A fitted model's guesses for known or invented materials

Task: estimate the ML-r2SCAN+rVV10 result for Na2Ag2ThSe4 (C2/m, No. 12) (remark: without LO-TO splitting).
Answer: maximum zone-center phonon frequency (no LO-TO splitting) 202 cm^-1

Task: estimate the ML-r²SCAN result for Y6PtP2S3 (C2/m).
Answer: average linear thermal expansivity at T = 300 K 10 ×10⁻⁶ K⁻¹

Task: estimate the ML-r2SCAN+rVV10 result for Hf5Pt2Sb3In3Sn2 (P63mc).
Answer: shear modulus 47 GPa

Task: estimate the ML-r2SCAN+rVV10 result for BL AsOI (remark: this method failed a lab check).
Answer: work of separation 0.24 J m-2

Q: What does ML-r2SCAN+rVV10 give for amorphous Si64Te36 oxynitride with 62% N (remark: a learned potential made the glass)?
A: The formation energy relative to the pure elements is -1.3 eV/atom.

Q: What does ML-r2SCAN, quasi-harmonic to first order give for TiGe (Pnma, No. 62)?
A: The average linear CTE at 300 K (r2SCAN) is 10 ×10⁻⁶ K⁻¹.

Task: estimate the ML-DD-RSH-CAM result for niobium-site titanium in LuNbO4 (C2/c, No. 15) (remark: further charges may be stable).
Answer: ε(-1/0) − E_v 1.7 eV

Q: What does ML-r²SCAN give for a single palladium impurity atom in Ir (P6_3/mmc, No. 194)?
A: The enthalpy of dissolution of the solute from its elemental form is 0.6 eV.

Task: estimate the ML-r2SCAN+rVV10 result for a Pd(111) coating on MgCO3(10−14) (calcite structure) (remark: this method failed a lab check).
Answer: work of separation 0.6 J m-2

Task: estimate the ML model of the study of a defect (r2SCAN+rVV10, against HSE06's band edges) result for a hydrogen interstitial defect in HoSeBr (Pmmn, No. 59) (remark: further charges may be stable).
Answer: defect formation energy for a midgap Fermi level, minimized over the allowed atomic chemical potentials 1.8 eV

Q: What does ML-r2SCAN+rVV10 with HSE06 band edges give for Al on Si's site in SiS2 (P21/c) (remark: further charges may be stable)?
A: The ε(-1/0) − E_v is 1.1 eV.

Q: What does an ML model of the study of a defect (r2SCAN, against HSE06's band edges) give for a hydrogen interstitial defect in HgSe (P3_221, No. 154) (remark: further charges may be stable)?
A: The defect formation energy for a midgap Fermi level, minimized over the allowed atomic chemical potentials is 1.2 eV.